- Mg3Al7Zn14Ag7Se15S16 in No. 8, 300 K: ML-r2SCAN+rVV10 median mean free path of heat-carrying phonons 66 nm
- BaMgAsF in No. 129, 300 K: ML-r²SCAN median mean free path of heat-carrying phonons 24.1 nm
- Li2Nb2GeO8 in No. 186, 300 K: ML-r²SCAN median mean free path of heat-carrying phonons 32.2 nm
- Sr4Zn3CdH16 in No. 36, 300 K: ML-r²SCAN median mean free path of heat-carrying phonons 16.8 nm
- SbAsF3 in No. 12, 300 K: ML-r2SCAN+rVV10 median mean free path of heat-carrying phonons 6.8 nm
- MnCaSe in No. 198, 300 K: ML-r²SCAN median mean free path of heat-carrying phonons 19.2 nm
- Zn3In2S6 in R3, at 300 K: ML-r2SCAN+rVV10 median mean free path of heat-carrying phonons 145 nm
- Ca7Sr2N6 in No. 12, 300 K: ML-r²SCAN median mean free path of heat-carrying phonons 5.5 nm
- Zn5Fe10Ag3Bi2F40 in No. 1, 300 K: ML-r2SCAN+U median mean free path of heat-carrying phonons 10.5 nm
- In2SbSe2 in C2/m, at 300 K: ML-r²SCAN median mean free path of heat-carrying phonons 25.8 nm
- TlCuZn14S16 in No. 121, 300 K: ML-r²SCAN median mean free path of heat-carrying phonons 141 nm
- CsRbPdBr4 in No. 123, 300 K: ML-r²SCAN median mean free path of heat-carrying phonons 7.5 nm
- calcium selenate in No. 63, 300 K: ML-r2SCAN+U median mean free path of heat-carrying phonons 17.5 nm
- sodium lanthanum oxide in No. 15, 300 K: ML-r²SCAN median mean free path of heat-carrying phonons 20.0 nm
- VB2O4 in No. 15, 300 K: ML-r2SCAN+U median mean free path of heat-carrying phonons 97 nm
- BaCa2WN4 in No. 13, 300 K: ML-r²SCAN median mean free path of heat-carrying phonons 29.4 nm
- Ce3Au3Sb4 in No. 6, 300 K: ML-r2SCAN+rVV10 median mean free path of heat-carrying phonons 40 nm
- Pu3AlVSe7 in No. 173, 300 K: ML-r²SCAN median mean free path of heat-carrying phonons 38 nm
- Ti2NbVSb2O12 in No. 1, 300 K: ML-r2SCAN+U median mean free path of heat-carrying phonons 19.7 nm
- Sr4Ca2Zn6Te3S3O6 in No. 14, 300 K: ML-r²SCAN median mean free path of heat-carrying phonons 24.4 nm
- BiLaS3 in P21/m, at 300 K: ML-r2SCAN+rVV10 median mean free path of heat-carrying phonons 17.5 nm
- LaNiIO6 in No. 149, 300 K: ML-r2SCAN+U median mean free path of heat-carrying phonons 25.0 nm
- NaScTe2 in No. 194, 300 K: ML-r2SCAN+rVV10 median mean free path of heat-carrying phonons 15.4 nm
- SrAc4Mg3O4F12 in No. 2, 300 K: ML-r²SCAN median mean free path of heat-carrying phonons 13.9 nm
- BaY2S4 in No. 63, 300 K: ML-r²SCAN median mean free path of heat-carrying phonons 27.1 nm
- GeSnTe2 in No. 14, 300 K: ML-r2SCAN+rVV10 median mean free path of heat-carrying phonons 11.4 nm
- Sr3HoRhO6 in R-3c, at 300 K: ML-r²SCAN median mean free path of heat-carrying phonons 26.9 nm
- Mg7NiSi4O16 in P-1, at 300 K: ML-r2SCAN+U median mean free path of heat-carrying phonons 45 nm
- Bi3Te4O10Cl5 in No. 12, 300 K: ML-r2SCAN+rVV10 median mean free path of heat-carrying phonons 8.4 nm
- Be3Al2Ge6O18 in P6/mcc, at 300 K: ML-r²SCAN median mean free path of heat-carrying phonons 145 nm
- CsZnF6 in P-1, at 300 K: ML-r2SCAN+U median mean free path of heat-carrying phonons 5.4 nm
- VLa2Te4 in No. 15, 300 K: ML-r2SCAN+U median mean free path of heat-carrying phonons 20.7 nm